Ga₄YNaS₈ in Fddd by ML-r²SCAN → ΔEf -1.20 eV per atom
Fe₂ScYAs₄ in Pmm2 by ML-r²SCAN → ΔEf -0.77 eV per atom
C₆H₁₄N₄O₆Zn in R3m by ML-r²SCAN+rVV10 → ΔEf -0.61 eV per atom
K2CdOF2 in Immm by ML-r²SCAN → ΔEf -2.23 eV per atom